Surrogate-model predictions

tetragonal yttrium disilicide (103)/orthorhombic CaAg(010) stack by ML-estimated r²SCAN+rVV10 → work of separation (WoS) 1.41 J m-2
cubic LaZn(100)/L12 VRh3(100) stack by ML-estimated r²SCAN+rVV10 → work of separation (WoS) 4.15 J m-2
palmierite-type strontium orthovanadate (01-12)/tetragonal strontium orthotitanate (001) stack by ML-estimated r²SCAN+rVV10 → work of separation (WoS) 0.77 J m-2
lanthanum(111)–Mo-ended strontium molybdate(IV) (001) interface by ML-estimated r²SCAN+rVV10 (remark: this method has passed no lab check, and failed one on pairs that react) → interfacial cleavage energy 2.63 J m-2
palladium(001)–Ti-ended Ti2AlN(0001) interface by ML-estimated r²SCAN+rVV10 (remark: this method has passed no lab check, and failed one on pairs that react) → interfacial cleavage energy 5.7 J m-2
hexagonal tungsten diselenide (0001)/rhombohedral barium hexafluorogermanate (01-12) stack by ML-estimated r²SCAN+rVV10 → work of separation (WoS) 0.2 J m-2
orthorhombic AgCu2PS4(010)/wurtzite-stannite Cu2MgSiS4(010) stack by ML-estimated r²SCAN+rVV10 → work of separation (WoS) 0.76 J m-2
CaCu5-type YCo5(11-21)/bcc cesium(110) stack by ML-estimated r²SCAN+rVV10 → work of separation (WoS) 1 J m-2
tetragonal indium bismuthide (102)/face-centered cubic platinum(111) stack by ML-estimated r²SCAN+rVV10 → work of separation (WoS) 2.24 J m-2
orthorhombic YGe(111)/cubic zinc aluminate (100) stack by ML-estimated r²SCAN+rVV10 (remark: this method failed a lab check: work of separation) → work of separation (WoS) 2.23 J m-2
cubic LaCd(111)/cubic sodium sulfide (111) stack by ML-estimated r²SCAN+rVV10 (remark: this method failed a lab check: work of separation) → work of separation (WoS) 0.67 J m-2
face-centered cubic platinum(100)/rhombohedral manganese titanate (0001) stack by ML-estimated r²SCAN+rVV10 (remark: this method failed a lab check: work of separation) → work of separation (WoS) 1.32 J m-2
cubic HoTl(111)/trigonal dititanium oxide (0001) stack by ML-estimated r²SCAN+rVV10 → work of separation (WoS) 3.07 J m-2
fcc copper(100)/tetragonal bismuth oxybromide (001) stack by ML-estimated r²SCAN+rVV10 (remark: this method failed a lab check: work of separation) → work of separation (WoS) 0.49 J m-2
rhombohedral gallium oxide (10-11)/orthorhombic Cs2P3(001) stack by ML-estimated r²SCAN+rVV10 → work of separation (WoS) 0.66 J m-2
trigonal MgBe2N2(0001)/α-GaGeTe(0001) stack by ML-estimated r²SCAN+rVV10 → work of separation (WoS) 0.28 J m-2
α-Ta(100)/orthorhombic Ba2ZnAs2(010) stack by ML-estimated r²SCAN+rVV10 (remark: this method failed a lab check: work of separation) → work of separation (WoS) 1.98 J m-2
ruthenium aluminide (110)–barium sulfate (100) interface by ML-estimated r²SCAN+rVV10 (remark: this method failed a lab check: a work of adhesion's change between two substrates) → interfacial cleavage energy 0.59 J m-2
cobalt(0001)–sodium fluoride (001) interface by ML-estimated r²SCAN+rVV10 (remark: this method failed a lab check: a work of adhesion's change between two substrates) → interfacial cleavage energy 0.38 J m-2
P63/mmc Hf(10-10) on Fm-3m Ar(110) by ML-estimated r²SCAN+rVV10 (remark: this method failed a lab check: work of separation) → work of separation (WoS) 0.18 J m-2
Cmce BaB2Se6(001) on Fm-3m Rb2Se(110) by ML-estimated r²SCAN+rVV10 → work of separation (WoS) 0.32 J m-2
hexagonal lithium peroxide (0001)/orthorhombic silver selenate (001) stack by ML-estimated r²SCAN+rVV10 → work of separation (WoS) 0.81 J m-2
Fe(110) on Ga2O3(0001) (corundum structure) by ML-estimated r²SCAN+rVV10 (remark: this method failed a lab check: a work of adhesion's change between two substrates) → interfacial cleavage energy 1.88 J m-2
ε-Cu15Si4(110)/hexagonal Mo2GaC(10-12) stack by ML-estimated r²SCAN+rVV10 → work of separation (WoS) 3.37 J m-2
α-W(111)/orthorhombic niobium monoboride (001) stack by ML-estimated r²SCAN+rVV10 → work of separation (WoS) 5.02 J m-2
CsCl-type HoRh(110)/B1 potassium iodide (110) stack by ML-estimated r²SCAN+rVV10 (remark: this method failed a lab check: work of separation) → work of separation (WoS) 0.71 J m-2
tetragonal TiAlN2(001) [rock salt (100)]/tetragonal Cu2CdSiTe4(001) stack by ML-estimated r²SCAN+rVV10 (remark: this method failed a lab check: work of separation) → work of separation (WoS) 1.06 J m-2
P63/mmc Ru(0001) on I4/mmm HfH2(112) by ML-estimated r²SCAN+rVV10 → work of separation (WoS) 3.57 J m-2
orthorhombic nickel germanide (001)/orthorhombic K2PtS2(011) stack by ML-estimated r²SCAN+rVV10 (remark: this method failed a lab check: work of separation) → work of separation (WoS) 0.7 J m-2
titanium(0001)–tungsten disilicide (101) interface by ML-estimated r²SCAN+rVV10 (remark: this method has passed no lab check, and failed one on pairs that react) → interfacial cleavage energy 4.52 J m-2
hexagonal Ti3Se4(10-10)/tetragonal Ti4O5(101) stack by ML-estimated r²SCAN+rVV10 → work of separation (WoS) 2.2 J m-2
hexagonal magnesium(10-11)/cubic strontium fluoride (110) stack by ML-estimated r²SCAN+rVV10 (remark: this method failed a lab check: work of separation) → work of separation (WoS) 0.55 J m-2